Machine-learning estimates, not calculations

{"compound": "tetragonal W2B(211)/cubic LaMg(100) stack", "method": "ML-estimated r2SCAN+rVV10", "ideal work of separation [J/m2]": 3.24}
{"compound": "P-6m2 WC(10-10) on Fm-3m NaCl(100)", "method": "ML-estimated r2SCAN+rVV10", "remark": "this method failed a lab check: work of separation", "ideal work of separation [J/m2]": 0.36}
{"compound": "hexagonal Ti2AlN(0001)/monoclinic Ca3V2O8(11-2) stack", "method": "ML-estimated r2SCAN+rVV10", "remark": "this method failed a lab check: work of separation", "ideal work of separation [J/m2]": 2.59}
{"compound": "cubic NiMnSb(111)/hexagonal PtSn(10-10) stack", "method": "ML-estimated r2SCAN+rVV10", "ideal work of separation [J/m2]": 2.5}
{"compound": "cubic CaO(100)/orthorhombic AlGaN2(100) [wurtzite (11-20)] stack", "method": "ML-estimated r2SCAN+rVV10", "ideal work of separation [J/m2]": 1.06}
{"compound": "cubic Rh(111)/trigonal SrZn2As2(0001) stack", "method": "ML-estimated r2SCAN+rVV10", "remark": "this method failed a lab check: work of separation", "ideal work of separation [J/m2]": 2.45}
{"compound": "Pm-3n Mo3Ge(110) on P6/mmm YCu5(10-10)", "method": "ML-estimated r2SCAN+rVV10", "ideal work of separation [J/m2]": 3.68}
{"compound": "orthorhombic Cr3C2(001)/tetragonal SrZnF4(001) stack", "method": "ML-estimated r2SCAN+rVV10", "remark": "this method failed a lab check: work of separation", "ideal work of separation [J/m2]": 1.36}
{"compound": "cubic CoSi(100)/tetragonal Ba2PbO4(001) stack", "method": "ML-estimated r2SCAN+rVV10", "remark": "this method failed a lab check: work of separation", "ideal work of separation [J/m2]": 2.34}
{"compound": "cubic TmIn3(110)/tetragonal ZnF2(100) stack", "method": "ML-estimated r2SCAN+rVV10", "remark": "this method failed a lab check: work of separation", "ideal work of separation [J/m2]": 1.63}
{"compound": "I4/mcm Cr5B3(112) on Pm-3m NiAl(110)", "method": "ML-estimated r2SCAN+rVV10", "ideal work of separation [J/m2]": 4.14}
{"compound": "hexagonal YGa2(0001)/cubic Cs2TeCl6(110) stack", "method": "ML-estimated r2SCAN+rVV10", "remark": "this method failed a lab check: work of separation", "ideal work of separation [J/m2]": 2.67}
{"compound": "hexagonal BaAg5(10-10)/hexagonal Mg(10-11) stack", "method": "ML-estimated r2SCAN+rVV10", "ideal work of separation [J/m2]": 1.7}
{"compound": "trigonal ZrTe2(0001)/rhombohedral Ni3S2(01-12) stack", "method": "ML-estimated r2SCAN+rVV10", "ideal work of separation [J/m2]": 1.07}
{"compound": "WO2(100) covered by Zn(0001)", "method": "ML-estimated r2SCAN+rVV10", "remark": "this method has passed no lab check, and failed one on pairs that react", "ideal work of separation [J/m2]": 0.79}
{"compound": "cubic TbMg(111)/tetragonal Ir3Si(101) stack", "method": "ML-estimated r2SCAN+rVV10", "ideal work of separation [J/m2]": 4.12}